Estimates for ideal, clean interfaces

ML-r²SCAN+rVV10 gives cubic YIr2(110) deposited on tetragonal Nb5Te4(100) a work of separation of 1.58 J/m2.

ML-r²SCAN+rVV10 gives the Nb(110)–rock salt-structured SrO(110) interface (remark: this method failed a lab check: a work of adhesion's change between two substrates) a work of separation of 2.03 J/m2.

ML-r²SCAN+rVV10 gives the TiN(001)–C40-structured TaSi2(11−21) interface (remark: this method has passed no lab check, and failed one on pairs that react) a work of separation of 2.38 J/m2.

ML-r²SCAN+rVV10 predicts that scheelite-type HfGeO4(001) deposited on tetragonal ZrO2(100) has a work of separation of 2.5 J/m2.

ML-r²SCAN+rVV10 gives I4/mmm TiH2(101) on I-42d ZnSiAs2(101) (remark: this method failed a lab check: work of separation) a work of separation of 0.91 J/m2.

ML-r²SCAN+rVV10 predicts that the Y(0001)–MnP-structured NiGe(210) interface (remark: this method has passed no lab check, and failed one on pairs that react) has a work of separation of 3.1 J/m2.

ML-r²SCAN+rVV10 gives tetragonal W5Si3(110) deposited on cubic Laves phase YNi2(110) a work of separation of 4.42 J/m2.

ML-r²SCAN+rVV10 predicts that R-3m MoB2(10-14) on Fd-3m Si(100) (remark: this method failed a lab check: work of separation) has a work of separation of 2.76 J/m2.